Machine-learning estimates, not calculations

MnSb(10-10) grown on HfB2(0001) | ML-r2SCAN+rVV10 | work of separation 2.96 J/m²
YAg(100) grown on LaSF(001) | ML-r2SCAN+rVV10 (remark: this method failed a lab check: work of separation) | work of separation 1.54 J/m²